Surrogate-model predictions (not first-principles results)

[ML-r²SCAN] monoclinic HfSn2B2O8 (space group #9): E_form = -2.44 eV/atom
[ML-r2SCAN+rVV10] La4HAs3 (space group I4/mmm): E_form = -1.51 eV/atom
[ML-r2SCAN+rVV10] monoclinic Na2UO2Cl4 (space group #12): E_form = -2.41 eV/atom
[ML-r²SCAN] Rb2NiCo2S4 (space group Fmmm): E_form = -0.83 eV/atom
[ML-r2SCAN+U] Sr2LaMoO6 (space group C2/m): E_form = -3.00 eV/atom
[ML-r2SCAN+rVV10] Cs2Nd2Se3S (space group R-3m): E_form = -2.08 eV/atom
[ML-r²SCAN] rhombohedral Ag6RhNi12 (space group #148): E_form = 0.19 eV/atom
[ML-r2SCAN+U+rVV10] MnSnVO6 (space group P21/c): E_form = -2.10 eV/atom
[ML-r²SCAN] YAg2Zn2(AsO4)3 (space group I41/acd): E_form = -1.62 eV/atom
[ML-r2SCAN+U] triclinic CrIn3NiAg2F12 (space group #1): E_form = -2.24 eV/atom
[ML-r2SCAN+rVV10] tetragonal Mo2W2Se3S3 (space group #119): E_form = -0.74 eV/atom
[ML-r²SCAN] monoclinic Y3Pd7Si4 (space group #12): E_form = -0.94 eV/atom
[ML-r2SCAN+rVV10] hexagonal Mg12Te4SeN7 (space group #194): E_form = -0.83 eV/atom
[ML-r²SCAN] hexagonal TmFe3Si2 (space group #191): E_form = -0.47 eV/atom
[ML-r2SCAN+rVV10] tetragonal K2Sr21Se22 (space group #115): E_form = -2.26 eV/atom
[ML-r2SCAN+rVV10] triclinic Cd2GeTeSe2 (space group #2): E_form = -0.41 eV/atom
[ML-r²SCAN] Mg4CuAg12Pd (space group P-3): E_form = -0.12 eV/atom
[ML-r²SCAN] rhombohedral AlZn6Cu3Ag6 (space group #160): E_form = -0.03 eV/atom
[ML-r2SCAN+rVV10] orthorhombic Ru2(O2)F6 (space group #72): E_form = -1.66 eV/atom
[ML-r²SCAN] cubic Mg2Ge (space group #225): E_form = -0.36 eV/atom
[ML-r²SCAN] orthorhombic Sc3GaN4 (space group #31): E_form = -1.63 eV/atom
[ML-HSE06+D3] In2CCl2 (space group R-3m): E_form = -0.51 eV/atom
[ML-rev-vdW-DF2] triclinic BNSO5F2 (space group #1): E_form = -1.52 eV/atom
[ML-r²SCAN] W2ReRh3 (space group Pmma): E_form = -0.18 eV/atom